Estimates from a network trained on simulations for materials that may not exist (not simulated directly).

We ran ML-r2SCAN+rVV10 on Ge18 H20 N8 O2 Pt1 in P$\bar{1}$ and found that its energy distance from the lowest conduction band to the next is 0.3 eV.

We ran ML-DFT (r2SCAN) on F8 K2 Zn3 in C2/m and found that its energy distance from the lowest conduction band to the next is 3.2 eV.

We ran ML-DFT (r2SCAN) on Ga2 Mg1 S4 in I$\bar{4}$ and found that its energy distance from the lowest conduction band to the next is 0.6 eV.

We ran ML-r2SCAN+rVV10 on Ra3 S8 Sb2 in P$\bar{3}$m1 and found that its energy distance from the lowest conduction band to the next is 0.4 eV.

We ran ML-r2SCAN+rVV10 on Cl3 F1 Rb4 in Cmmm and found that its energy distance from the lowest conduction band to the next is 1.3 eV.

When F5 Rb1 Sn1 in P4/mmm is calculated with ML-DFT (r2SCAN), the energy distance from the lowest conduction band to the next is 3.1 eV.

When C7H4N3OFr in P21/c is calculated with ML-r2SCAN+rVV10, the energy distance from the lowest conduction band to the next is 0.0 eV.

When C$_{16}$H$_{16}$N$_2$S$_4$ in P$\bar{1}$ is calculated with ML-r2SCAN+rVV10, the energy distance from the lowest conduction band to the next is 0.3 eV.

When CaAgYS3 in Cmcm is calculated with ML-DFT (r2SCAN), the energy distance from the lowest conduction band to the next is 0.1 eV.

We ran ML-r2SCAN+rVV10 on C$_{12}$H$_{12}$N$_2$O$_4$S$_2$ in C2/c and found that its energy distance from the lowest conduction band to the next is 0.0 eV.

We ran ML-DFT (r2SCAN) on Ce2 Li4 Mg1 Po8 Zn1 in Cm and found that its energy distance from the lowest conduction band to the next is 0.0 eV.

When C$_{18}$H$_{14}$Ir$_2$ in Pc is calculated with ML-r2SCAN+rVV10, the energy distance from the lowest conduction band to the next is 0.0 eV.

We ran ML-DFT (r2SCAN) on Hf1 O14 Sc5 Y3 in P321 and found that its energy distance from the lowest conduction band to the next is 0.1 eV.

We ran ML-r2SCAN+rVV10 on N2 Na1 Ta1 in R$\bar{3}$m and found that its energy distance from the lowest conduction band to the next is 2.5 eV.

We ran ML-DFT (r2SCAN) on KBiO2 in P21/c and found that its energy distance from the lowest conduction band to the next is 0.3 eV.

When Ag2 S11 Sb4 in C2/m is calculated with ML-DFT (r2SCAN), the energy distance from the lowest conduction band to the next is 0.1 eV.

We ran ML-r2SCAN+rVV10 on Ca1 O6 Sr2 W1 in C2/m and found that its energy distance from the lowest conduction band to the next is 0.6 eV.

When Cl6 In1 Na1 Rb2 in R$\bar{3}$m is calculated with ML-r2SCAN+rVV10, the energy distance from the lowest conduction band to the next is 1.7 eV.

We ran ML-DFT (r2SCAN) on CsRbGa2Pr2O7 in Imm2 and found that its energy distance from the lowest conduction band to the next is 0.8 eV.

We ran ML-r2SCAN+rVV10 on Ag1 P1 Sn1 in P6$_3$mc and found that its energy distance from the lowest conduction band to the next is 0.8 eV.

We ran ML-DFT (r2SCAN) on As1 O6 Ra1 V1 in R3 and found that its energy distance from the lowest conduction band to the next is 0.8 eV.

When F4 Hg1 K1 Rb1 in P2$_1$/m is calculated with ML-r2SCAN+rVV10, the energy distance from the lowest conduction band to the next is 1.5 eV.

We ran ML-r2SCAN+rVV10 on Li(NH3)Br in Cmc21 and found that its energy distance from the lowest conduction band to the next is 1.5 eV.

When Nd1 O12 P4 Rb1 in P2$_1$ is calculated with ML-DFT (r2SCAN), the energy distance from the lowest conduction band to the next is 0.6 eV.